Estimates for ideal, clean interfaces

- I4/mmm WSi2(001) on Fddd TiSi2(111): ML-r²SCAN+rVV10 W_sep 2.76 J/m²
- half-Heusler TmNiSb (110) grown on tetragonal BaSrTi2O6 (100) [perovskite (110)]: ML-r²SCAN+rVV10 W_sep 1.67 J/m²